Estimated by a model fitted to DFT

Fd-3m Ge(100) with an I4/mcm TlInSe2(110) overlayer was studied in estimated r2SCAN+rVV10, where its work per unit area to separate the interface into two free surfaces equals 0.9 J/m².

P63/mcm Ta5N6(0001) with a P-6m2 LiPd(10-10) overlayer was studied in estimated r2SCAN+rVV10, where its work per unit area to separate the interface into two free surfaces equals 2.84 J/m².

Fm-3m Au(111) with a Fm-3m Pb(100) overlayer was studied in estimated r2SCAN+rVV10, where its work per unit area to separate the interface into two free surfaces equals 1.61 J/m².

Within estimated r2SCAN+rVV10, Cmcm Zr3AlN(001) with a Fm-3m Yb(100) overlayer is found to have a work per unit area to separate the interface into two free surfaces of 1.93 J/m².

Im-3 CoSb3(110) with a Fm-3m SrSe(100) overlayer was studied in estimated r2SCAN+rVV10, where its work per unit area to separate the interface into two free surfaces equals 0.72 J/m².

Within estimated r2SCAN+rVV10, Pb(001) on MgWO4(−111) (wolframite structure) (remark: this method failed a lab check: a work of adhesion's change between two substrates) is found to have a reversible work per unit area to separate the interface into two free surfaces of 0.36 J/m².

P42/mnm RuO2(101) with a Pmmn TaNi3(010) overlayer was studied in estimated r2SCAN+rVV10, where its work per unit area to separate the interface into two free surfaces equals 4.09 J/m².

P-3m1 MgI2(0001) with a P63/mmc Pt2B(0001) overlayer was studied in estimated r2SCAN+rVV10 (remark: this method failed a lab check: work of separation), where its work per unit area to separate the interface into two free surfaces equals 0.54 J/m².

Within estimated r2SCAN+rVV10, Pnnm In4Se3(100) with a R-3m NaErS2(10-14) overlayer is found to have a work per unit area to separate the interface into two free surfaces of 0.83 J/m².

I4/mmm Gd2BiO2(101) on I4/m Ti5Te4(110) was studied in estimated r2SCAN+rVV10, where its work per unit area to separate the interface into two free surfaces equals 1.33 J/m².

Within estimated r2SCAN+rVV10, Cmcm ScGe(111) on P63/mmc NiSb(10-10) is found to have a work per unit area to separate the interface into two free surfaces of 1.22 J/m².

RuAl(110)/Ta3N5(011) was studied in estimated r2SCAN+rVV10 (remark: this method failed its lab check), where its reversible work per unit area to separate the interface into two free surfaces equals 2.04 J/m².

Pmc21 AlInN2(100) [wurtzite (11-20)] with a P-3m1 ThCu2P2(10-11) overlayer was studied in estimated r2SCAN+rVV10, where its work per unit area to separate the interface into two free surfaces equals 1.62 J/m².

Within estimated r2SCAN+rVV10, P63/mmc Ti2InN(0001) on P4/nmm LaSF(001) (remark: this method failed a lab check: work of separation) is found to have a work per unit area to separate the interface into two free surfaces of 2.27 J/m².

Fm-3m RbCl(100) with a P4/mmm TiAl(110) overlayer was studied in estimated r2SCAN+rVV10 (remark: this method failed a lab check: work of separation), where its work per unit area to separate the interface into two free surfaces equals 0.28 J/m².

Within estimated r2SCAN+rVV10, P63/mmc LaSeF(0001) with a Fm-3m Pb(111) overlayer (remark: this method failed a lab check: work of separation) is found to have a work per unit area to separate the interface into two free surfaces of 0.5 J/m².

Fm-3m ScSe(100) with a P213 CoSi(100) overlayer was studied in estimated r2SCAN+rVV10, where its work per unit area to separate the interface into two free surfaces equals 1.93 J/m².

Pnnm CuSe2(101) with a P4/mmm TiAl(110) overlayer was studied in estimated r2SCAN+rVV10, where its work per unit area to separate the interface into two free surfaces equals 2.84 J/m².

Within estimated r2SCAN+rVV10, Pm-3m BaSnO3(100) with an I-4 Cu2ZnSnSe4(100) overlayer is found to have a work per unit area to separate the interface into two free surfaces of 0.51 J/m².

Within estimated r2SCAN+rVV10, P42/mnm TaO2(100) with a Fd-3m Fe3O4(111) overlayer is found to have a work per unit area to separate the interface into two free surfaces of 1.72 J/m².

Within estimated r2SCAN+rVV10, Fm-3m Ir2P(110) on Ia-3 Pr2O3(110) (remark: this method failed a lab check: work of separation) is found to have a work per unit area to separate the interface into two free surfaces of 2 J/m².

Pm-3n V3Si(100) with a Fd-3m TiW(100) [bcc (100)] overlayer was studied in estimated r2SCAN+rVV10, where its work per unit area to separate the interface into two free surfaces equals 4.88 J/m².

Within estimated r2SCAN+rVV10, P42/mnm CoGa3(001) on R-3m HgIn(10-14) is found to have a work per unit area to separate the interface into two free surfaces of 1.93 J/m².

P-31c Ti3O(0001) on Cmce Bi2TeO6(110) was studied in estimated r2SCAN+rVV10 (remark: this method failed a lab check: work of separation), where its work per unit area to separate the interface into two free surfaces equals 7.31 J/m².